Predictions of a model fitted to DFT for possibly hypothetical materials (not calculations).

CuNiAlBr6 [R3], (01-12) surface, from the bulk band edges; ML-r²SCAN+rVV10; ionization potential 6.3 eV
CdZnSe2 [I-42d], Se on Cd's site; ML-HSE06 (remark: further charges may be stable); transition level above valence band (+1/0) 0.5 eV
PdCoO2(01-12) on top of MgTe(11-20); ML-r²SCAN+rVV10 with HSE06 band edges (remark: this method failed a lab check); electron barrier 2.0 eV
FeIr on amorphous HfO2; ML-r²SCAN (remark: a learned potential made the glass; this method failed a lab check); effective work function 4.5 eV
Y3Ge5 on O-terminated diamond(100); ML-r²SCAN with HSE06 band edges (remark: this method failed a lab check); electron barrier 3.7 eV
intermetallic GaAg2SnHg2 [P-3]; ML-r²SCAN+rVV10; plasma frequency 6.3 eV
Zn3Cu8Rh4Au [R-3m]; ML-r²SCAN; resistivity at 300 K 11 μΩ cm
calcium praseodymium silicide CaPr3Si16 [R3]; ML-r²SCAN; shear modulus 42 GPa
Cd4TeSe3 [R3m]; ML-r²SCAN+rVV10; mean linear thermal expansion at 300 K 4 ppm/K
Bi3Ag6Ac3Se2S4O6 [Pm]; ML-r²SCAN (remark: without LO-TO splitting); highest zone-center phonon frequency 487 cm⁻¹
KNa4Mg4As4O16F [I-4]; ML-r²SCAN, quasi-harmonic to first order; mean linear thermal expansion at 300 K by r2SCAN 16 10⁻⁶/K
amorphous Si75P25 oxide; ML-r²SCAN+rVV10 (remark: a learned potential made the glass); formation energy -2.8 eV/atom
a-Sc58Al10As32 (at.%); ML-r²SCAN+rVV10 (remark: a learned potential made the glass); density 3.9 g/cm³
HgMg5Ba4Sb4Te4 [R-3m]; ML-G0W0 with spin-orbit coupling; predicted band gap 1.5 eV
In6Zr2C [P-3m1], (10-11) surface; ML-r²SCAN; adsorption energy of H by r2SCAN -0.2 eV
Ru3Lu on amorphous SiO2; ML-r²SCAN (remark: a learned potential made the glass); unrelaxed work of separation 1.9 J/m²